Estimates from a network trained on simulations for possibly hypothetical materials

ML-r²SCAN+rVV10 run on C₉H₇NO₄ (P2₁, No. 4) finished: electron band mass = 7.3 m_e
ML-r2SCAN meta-GGA run on SiO₂/HfO₂ (amorphous, oxide dipole layer with Sm/Nb = 75/25) (remark: a learned potential made the glass; this method failed a lab check; the HfO2 is largely crystalline) finished: threshold voltage shift = -0.357 V
ML-r²SCAN+rVV10 with HSE06 band edges run on PtSi(101)/hexagonal BN(0001) Schottky contact (remark: this method failed a lab check) finished: Schottky barrier height for electrons = 3.28 eV
ML-r2SCAN meta-GGA run on germanium in cobalt at 750 K finished: free energy change per solute atom on segregation from the bulk to grain boundaries = -0.32 eV
ML-r2SCAN meta-GGA run on VNa₃O₄ (I4̄2m, No. 121) finished: ε∞ (r2SCAN) = 2.59
ML-r²SCAN+rVV10 run on La₄SrP₅ (P6₃/mmc, No. 194) finished: shear modulus G = 32.3 GPa
ML-r²SCAN+rVV10 with HSE06 band edges run on WSSe monolayer (S side down)/Ru(0001) interface (remark: this method failed a lab check) finished: Schottky barrier height for electrons = 0.66 eV
ML-r2SCAN meta-GGA run on TiTh₃O₈ (R3̄m, No. 166), (101̄7) surface plane finished: surface energy σ = 0.94 J/m^2
ML-r2SCAN meta-GGA run on Mn₄Sr₆GeSb₂AsN₃ (P4₂/mnm, No. 136), v(Sb)⁰ center, Sb-rich finished: E_form = 3.41 eV
ML-r2SCAN meta-GGA run on Sc (Fm3̄m, No. 225), dilute Al solute finished: solution energy relative to the elemental solute = -1.02 eV
ML-HSE06 hybrid DFT run on amorphous Ta₂O₅-doped SiO₂ (22.7 mol% Ta₂O₅) (remark: a learned potential made the glass) finished: predicted energy gap including band tails = 5.23 eV
ML-HSE06, on the structure from r²SCAN+U run on C₃H₃LiMnO₆ (P2₁3, No. 198) finished: clamped-ion dielectric permittivity ε(∞) = 2.23
an ML model of a learned potential run on a-MgO-SiO₂-Al₂O₃ (37.5 mol% SiO₂ and 13.6 mol% Al₂O₃, balance MgO) finished: mass density = 2.69 g/cc
ML-r²SCAN+rVV10 run on Li₅CuAt₃PbI₅ (Fmm2, No. 42) finished: predicted VBM–CBM gap = 2.15 eV
ML-r²SCAN+U and HSE06 run on K3Cu2F7 (I4/mmm) finished: clamped-ion dielectric permittivity ε(∞) = 2.23
ML-r2SCAN meta-GGA run on MoAcO₄Cl (Ibam, No. 72) finished: predicted VBM–CBM gap = 3.47 eV
ML-r2SCAN meta-GGA run on amorphous Mg37Al31Sr17Si15 oxide (remark: a learned potential made the glass) finished: energy of formation (E_form) = -3.05 eV atom⁻¹
ML-r²SCAN with HSE06 band edges run on Al₂GeS (I4̄2d, No. 122), Mg(Al) center (remark: further charges may be stable) finished: (−/0) CTL above the VBM = 0.83 eV
ML-r2SCAN meta-GGA run on GaNaTe₂ (I4̄2d, No. 122), (110) surface plane finished: r²SCAN adsorption energy of F = -0.15 eV
ML-r²SCAN with HSE06 band edges run on Y₂CaS₄ (Pnma, No. 62), Mg(Y) center (remark: further charges may be stable) finished: (−/0) CTL above the VBM = 0.36 eV
ML-HSE06+SOC run on interface of Ga₀.₈₇₅In₀.₁₂₅Sb with CdSe₀.₃₁₂₅S₀.₆₈₇₅ on GaSb(110) (remark: this method failed a lab check) finished: VBO (In₀.₁₂₅Ga₀.₈₇₅Sb relative to CdS₀.₆₈₇₅Se₀.₃₁₂₅) = 1.77 eV
ML-r2SCAN meta-GGA run on a-SnO₂-ZnO-La₂O₃ (45.2 mol% ZnO and 7.5 mol% La₂O₃, balance SnO₂) (remark: a learned potential made the glass) finished: static dielectric constant = 16.0
ML-HSE06 hybrid DFT run on amorphous As19Ge7Se74 (remark: a learned potential made the glass) finished: predicted electronic gap not counting tail states = 2.25 eV
an ML model of a learned potential run on a-Ga₁₅Ge₃₀Te₅₅ finished: mass density = 5.28 g/cc
ML-r²SCAN with HSE06 band edges run on AlGaO₃ (C2/m, No. 12), v(O) center, in the growth that favours it most (remark: further charges may be stable) finished: formation energy with the Fermi level at midgap = 1.07 eV
ML-r2SCAN meta-GGA run on InAlTiO5 (Pbam) finished: static k value = 19.8
ML-r2SCAN meta-GGA run on LaIr₂/β-Ga₂O₃(010) interface finished: interfacial energy = 0.09 J/m^2
ML-r2SCAN meta-GGA run on crystalline W3YN4 on amorphous ZrO2 (remark: a learned potential made the glass) finished: rigid work of separation = 2.28 J/m^2
ML-r2SCAN meta-GGA run on Al₃Pt₂NiZr₃ (P6̄2m, No. 189) finished: bulk modulus B = 162 GPa
ML-r2SCAN meta-GGA run on Zr (P6₃/mmc, No. 194), dilute Au solute finished: solution energy relative to the elemental solute = -0.70 eV
ML-DD-RSH-CAM run on NbBiO₄ (P2₁/m, No. 11), Oᵢ center (remark: further charges may be stable) finished: (0/+) CTL above the VBM = 1.44 eV
ML-r2SCAN meta-GGA run on amorphous K15Sb7Te78 (remark: a learned potential made the glass) finished: static dielectric constant = 34.3